# Properties predicted by machine learning for materials that may not exist

[ML-r2SCAN] Ho4Sc2B12Ir15 (Fmmm): elastic constant (C11) = 449 GPa
[ML-r2SCAN] Fr2CuH3 (Pmmm): elastic constant (C11) = 31 GPa
[ML-r2SCAN] Mg5CaSb3 (P63/mcm): elastic constant (C11) = 80 GPa
[ML-r2SCAN] Tb2SbS (R3m): elastic constant (C11) = 132 GPa
[ML-r2SCAN] SrGd2Si2O8 (Pc): elastic constant (C11) = 192 GPa
[ML-r2SCAN] NdRh2Bi2 (P2/c): elastic constant (C11) = 131 GPa
[ML-r2SCAN] Sc6C2AsSb3 (C2/m): elastic constant (C11) = 146 GPa
[ML-r2SCAN] CaHf(AsO4)2 (C2/m): elastic constant (C11) = 111 GPa
[ML-r2SCAN] MgGdZn4 (P6/mmm): elastic constant (C11) = 160 GPa
[ML-r2SCAN] Ba4Ti9Nb3Si8 (P63/mmc): elastic constant (C11) = 175 GPa
[ML-r2SCAN+rVV10] PH5 (Pbcm): elastic constant (C11) = 22 GPa
[ML-r2SCAN+rVV10] Te4I2O15 (P1): elastic constant (C11) = 103 GPa
[ML-r2SCAN] Ca2SnCu (Amm2): elastic constant (C11) = 70 GPa
[ML-r2SCAN] ZrPd4Al2 (P42/mnm): elastic constant (C11) = 199 GPa
[ML-r2SCAN+rVV10] BaLaAgSe3 (P21/m): elastic constant (C11) = 68 GPa
[ML-r2SCAN] Sc4Ni2Ag (R-3m): elastic constant (C11) = 125 GPa
[ML-r2SCAN] Ni6Y2B (Fm-3m): elastic constant (C11) = 199 GPa
[ML-r2SCAN] Mn5Ga (C2/m): elastic constant (C11) = 147 GPa
[ML-r2SCAN+rVV10] Ba2ZnP2 (Ibam): elastic constant (C11) = 78 GPa
[ML-r2SCAN] Cr3Pd8 (C2/m): elastic constant (C11) = 232 GPa
[ML-r2SCAN] ZnRh4C4 (P42/nmc): elastic constant (C11) = 389 GPa
[ML-r2SCAN+rVV10] SiAs2Te4 (P42/m): elastic constant (C11) = 25 GPa
[ML-r2SCAN] SrPtNi2Al (Imm2): elastic constant (C11) = 156 GPa
[ML-r2SCAN] MgZr2O5 (Cmcm): elastic constant (C11) = 256 GPa
[ML-r2SCAN] Ca3YCo8 (R3m): elastic constant (C11) = 129 GPa
[ML-r2SCAN+rVV10] YbY2Se4 (Pm): elastic constant (C11) = 101 GPa
[ML-r2SCAN+rVV10] LiCaAs (P-6m2): elastic constant (C11) = 111 GPa
[ML-r2SCAN] Ru2Pd3Sb5 (Pmn21): elastic constant (C11) = 209 GPa
[ML-r2SCAN] YNbAgAu (P4mm): elastic constant (C11) = 152 GPa
[ML-r2SCAN+U] ordered Na0.5Li0.5Cr2F6 (C2): elastic constant (C11) = 94 GPa
[ML-r2SCAN] YZr2Ru (Pmm2): elastic constant (C11) = 167 GPa
[ML-r2SCAN] SrY4Mg5 (P4/mmm): elastic constant (C11) = 49 GPa